Neural-network predictions (not simulated directly)

ML-HSE06, on the structure from r2SCAN+rVV10 gives K2Ni3S4 in Fddd a high-frequency dielectric constant (HSE06) of 5.5.
ML-HSE06 predicts that trigonal Ba3Fe3TaSi2O14 in P321 has an optical dielectric constant of 3.5.
ML-r2SCAN and r2SCAN+rVV10 gives monoclinic LaAgSe2 in P2_1/c an optical dielectric constant of 9.
ML-r2SCAN predicts that tetragonal LiBS2 (lithium metathioborate) in I-42d has an optical dielectric constant of 5.1.
ML-HSE06, on the structure from r2SCAN+U+rVV10 gives tetragonal Lu2Hf2Mn2W2O15 in P422 an optical dielectric constant of 4.4.
ML-HSE06 gives monoclinic La2GdMo2WCl3O12 in P2_1 an optical dielectric constant of 3.6.
ML-r2SCAN and r2SCAN+rVV10 gives K2RbEr3Cl12 in P21/c an optical dielectric constant of 2.7.
ML-r2SCAN predicts that orthorhombic Ca2MgBi5P15 in Ibam has an optical dielectric constant of 12.
ML-HSE06 gives orthorhombic BaCa2CdTe4 in Cmcm an optical dielectric constant of 6.3.
ML-r2SCAN gives Be3InPSe3 in Pmc21 an electronic part of the relative permittivity at the r²SCAN level of 6.5.
ML-r2SCAN predicts that tetragonal LiHg2AlSe4 in I-42m has an electronic part of the relative permittivity at the r²SCAN level of 7.0.
ML-r2SCAN predicts that hexagonal Ge2MoN4 in P6_3/mmc has an electronic part of the relative permittivity at the r²SCAN level of 8.
ML-r2SCAN gives monoclinic RbMgAlSe3 in Cc an electronic part of the relative permittivity at the r²SCAN level of 4.1.
ML-r2SCAN and r2SCAN+rVV10 predicts that monoclinic PmS2 in P2_1/c has an optical dielectric constant of 9.
ML-HSE06 predicts that triclinic In2Sb2O5Cl2 in P-1 has an optical dielectric constant of 4.0.
ML-r2SCAN and r2SCAN+rVV10 gives monoclinic Ba2Ag2ThSe5 in C2/m an optical dielectric constant of 6.7.